TiFePt3 (space group C2/c), (201) surface by ML-DFT (r2SCAN) -> E_vac − EF 4.66 eV
monoclinic In5AuTe8 (space group C2, #5) by ML-r²SCAN+rVV10 -> effective mass of a hole (m*h) 0.54 m₀
amorphous Zr43Cu36Hf21 oxide by ML-r²SCAN with HSE06's shift (remark: a learned potential made the glass; this method failed a lab check) -> predicted Tauc bandgap Eg 4.24 eV
amorphous SiO2/HfO2 with a mixed-oxide dipole layer (75% B, 25% Al) by ML-DFT (r2SCAN) (remark: a learned potential made the glass; this method failed a lab check; the HfO2 is largely crystalline) -> ΔVt -0.107 V
SrCeS3 (space group Pnma) by ML-DFT (r2SCAN) -> CBM effective mass 34 m₀
Lu3Pd/amorphous SiO2 interface by ML-DFT (r2SCAN) (remark: a learned potential made the glass; this method failed a lab check) -> effective workfunction Φ_eff 3.30 eV
crystalline MoWN2 on amorphous SiO2 by ML-DFT (r2SCAN) (remark: a learned potential made the glass) -> unrelaxed Wad 1.12 J m-2
Au2O3(010)/LaRhO3(100) heterostructure by ML-r²SCAN+rVV10 with HSE06 band edges -> valence-band offset (Au2O3 minus LaRhO3) -0.38 eV
monoclinic Sn2Be2As3P (space group C2, #5), Si_As center by ML-r²SCAN with HSE06 band edges (remark: further charges may be stable) -> (0/-) thermodynamic transition level above the valence band edge 0.11 eV
Li5Y3Si2BO12 (space group C2) by ML-DFT (r2SCAN) -> CBM effective mass 1.91 m₀
TiRh3/SiGe(001) stack by ML-r²SCAN with HSE06 band edges (remark: this method failed a lab check) -> electron barrier height 0.73 eV
cubic BiNiLa (100) (space group F-43m, #216), from the bulk band edges by ML-r²SCAN+rVV10 -> VBM depth below vacuum 3.60 eV